# Values estimated by a neural network

ML-DFT (r2SCAN) run on (111)-oriented cubic NiGa surface [Pm-3m] finished: OH adsorption energy (r2SCAN) = -0.32 eV
ML-r2SCAN+rVV10 with HSE06 band edges run on La2SiO5(−101) covered by Pt(001) finished: Ec − EF at the interface = 3.66 eV
ML-DFT (r2SCAN) run on KB18N18(N3) [Pm] (remark: without LO-TO splitting) finished: ω_max(Γ) = 1603 1/cm
ML-DD-RSH-CAM run on orthorhombic Rb2Li14Pb3O14 [Immm], N_O (remark: further charges may be stable) finished: acceptor ionization energy (−1/0) = 3.24 eV
ML-DFT (r2SCAN) run on TiPt3 on Ge(111) finished: specific interface energy γi = 0.54 J/m^2
ML-hybrid DFT (HSE06) run on (100)-oriented monoclinic NaY(CO3)2 surface [C2/c], from the bulk band edges finished: ionization potential (IP) = 8.01 eV
ML-r2SCAN+U run on SrNi(SeO3)2 [Cmc21] finished: CBM effective mass = 6.9 m_0
ML-r2SCAN+rVV10 run on monoclinic Cs4Na3Bi3Pb4O12 [C2/c] finished: K0 = 26.1 GPa
ML-r2SCAN with HSE06 band edges run on tetragonal BeSiN2 [I-42d], N_i, in the growth that favours it most (remark: further charges may be stable) finished: formation energy for EF in the middle of the band gap = 6.76 eV
ML-r2SCAN with HSE06's shift run on Ga0.53Zr0.47 glass (remark: a learned potential made the glass; this method failed a lab check) finished: estimated optical band gap (Tauc) = 2.63 eV
ML-DFT (r2SCAN) run on (11-20)-oriented rhombohedral MoTlAsS surface [R3m] finished: surface energy γ = 0.82 J/m^2
an ML model of a learned potential run on Se0.84As0.16 glass finished: density = 4.14 g/cm³